Crystal	Symmetry	Method	Remark	Result
Mg12AsN3F12	P21/m	ML-DFT (r2SCAN)	-	conduction-band effective mass 0.4 m_0
orthorhombic BeSiN2(120)/cubic InP(110) interface	-	ML-r2SCAN+rVV10	this method failed a lab check	work of separation W_sep 1.2 J m⁻²
NaCo3Se3	P63/m	ML-hybrid DFT (HSE06)	-	high-frequency relative permittivity 9
Fe3Ge/GaN(0001) stack	-	ML-DFT (r2SCAN)	-	interface energy 2.5 J m⁻²
amorphous 94.2Al2O3·5.8TiO2	-	ML-hybrid DFT (HSE06)	a learned potential made the glass	estimated E_gap (incl. tail states) 4.7 eV
Ba4Bi3SbO12	C2/m	ML-DFT (r2SCAN)	-	B0 118 GPa
Cs2KGaPH3	P-1	ML-r2SCAN+rVV10	-	hole effective mass mp* 4 m_0
Mn2HfS4	P4122	ML-DFT (r2SCAN)	-	conduction-band effective mass 0.5 m_0